ML-DFT-r2SCAN predicts that a (100)-oriented surface of hafnium beryllium zinc nitride (Hf4BeZn3N8) in No. 205 has an estimated surface gap of 1.64 eV.